# Neural-network predictions

When Mg2PaTi4TlO14 in Pm is calculated with ML-r2SCAN, the m*_DOS (electrons) is 2.45 m_e. When SrY2(P2O7)2 in P-1 is calculated with ML-r2SCAN+U, the m*_DOS (electrons) is 0.57 m_e.